compound & space group & system & functional & result \\
\hline
Ta₃Se₂ & I4/mmm & neutral Ta vacancy defect (Vac_Ta), Ta-rich & ML-r2SCAN & E_f 2.5 eV \\
Ba₃AgSn₃ & Imm2 & (001)-oriented surface & an ML model of the study of adsorption in HSE06+D4 (starting from r²SCAN+rVV10's structures) & ΔE_ads(COOH) at the HSE06-D4 level -1.5 eV \\